{"formula": "junction between CaZrO3 and CaHf0.5Sn0.5O3 (substrate: CaSnO3(001))", "xc": "an ML model of a dielectric-dependent hybrid with spin–orbit coupling", "remark": "this method failed a lab check", "valence band offset E_v(CaZrO3) − E_v(CaHf0.5Sn0.5O3) [eV]": 0.23}
{"formula": "junction between β-AlIn0.25Ga0.75O3 and β-Al1.25In0.25Ga0.5O3 (substrate: β-Al0.25Ga1.75O3(001))", "xc": "an ML model of a dielectric-dependent hybrid with spin–orbit coupling", "remark": "this method failed a lab check", "valence band offset E_v(β-AlIn0.25Ga0.75O3) − E_v(β-Al1.25In0.25Ga0.5O3) [eV]": 0.09}
{"formula": "KTa0.75Nb0.25O3/Ca0.5Pb0.5SnO3 on LaAl0.75Sc0.25O3(001)", "xc": "an ML model of a dielectric-dependent hybrid with spin–orbit coupling", "remark": "this method failed a lab check", "valence band offset E_v(KTa0.75Nb0.25O3) − E_v(Ca0.5Pb0.5SnO3) [eV]": -1.06}
{"formula": "PbZrO3/Ba0.5Sr0.5TiO3 on PrScO3(001)", "xc": "an ML model of a dielectric-dependent hybrid with spin–orbit coupling", "remark": "this method failed a lab check", "valence band offset E_v(PbZrO3) − E_v(Ba0.5Sr0.5TiO3) [eV]": 0.52}